Surrogate-model predictions

Formula; Case; Method; Remark; Result
monoclinic HfO2; complex of a Mo_Hf substitution and a Li_i interstitial; estimated HSE06; shallow levels aren't counted; energy of the 0/-2 transition above the valence band top 5.19 eV
3C-SiC; Sb on C's site next to interstitial Si; ML-predicted HSE06; shallow levels aren't counted; CBM-referenced depth of ε(+2/+1) 0.69 eV